ML estimates for possibly hypothetical materials (not first-principles results).

Calculations on a neutral v$_{C}$ center in VMnC [F$\bar{4}$3m] (C-rich) with ML-DFT-r2SCAN yield a formation energy of 1.31 eV.
Calculations on a neutral v$_{O}$ center in V$_6$TiSr$_2$Ba$_3$O$_{18}$ [P1] (O-rich) with ML-r2SCAN+U yield a formation energy of 4.22 eV.
With ML-DFT-r2SCAN, we obtain for a neutral V$_{Ir}$ center in Ga$_{12}$Ir [Im$\bar{3}$] (Ir-rich) a formation energy of 2.91 eV.
With ML-DFT-r2SCAN, we obtain for a neutral V$_{N}$ center in Zn$_{23}$N$_{16}$ [P1] (N-rich) a formation energy of -0.31 eV.